Estimates, from a fitted model

fwiw the ML-estimated tensile modulus of Na₃B₂AuO₆ is 63 GPa
Zr₂.₁₃Ni₂Sn₀.₈₇ features an ML-estimated Poisson's ratio of 0.32.
We note that Ti₀.₃Zr₀.₇C₀.₈₂ has an ML-estimated enthalpy of formation of -0.90 eV/atom.
Among its properties, Ca₃TmPd₁₅ has an ML-estimated linear thermal expansion coefficient of 10.1 10⁻⁶/K.
The reference value for the ML-estimated Debye temperature of CaWCrO is 340 K.
Note that the room-temperature ML-estimated thermal conductivity of Sr0.13Ca0.87F2 is 5.7 W/(m K).
The ML-estimated optical dielectric constant associated with Mg₃GaN₃ is 4.58.
Nominal ML-estimated static dielectric constant of Rb2DyPtBr7: 6.9
The room-temperature ML-estimated elastic constant C13 of Be₁.₉Fe₀.₁TiO₄ is 74 GPa.
material=B4P17, property=ML-estimated Debye temperature, value=367 kelvins
The ML-estimated Debye temperature of SrLiP lies near 371 K.
In what follows, the ML-estimated a-axis lattice constant of CsCa0.67Tm0.33Br2.25Cl0.75 [Pm-3m] is taken as 5.863 Angstrom.
Typical value at room temperature, ML-estimated formation enthalpy of PC₃Cl₁₅: -0.45 eV per atom
We take the ML-estimated band gap energy of KBe₃.₆Co₀.₄B₃O₉ to be 4.62 eV.
Per our discussion, V₀.₀₁Ti₀.₉₉O₂ has an ML-estimated bulk modulus B of 166 GPa.
The ML-estimated volume per atom of ZnNi₁₀Sb₃ is close to 13.8 Å³/atom.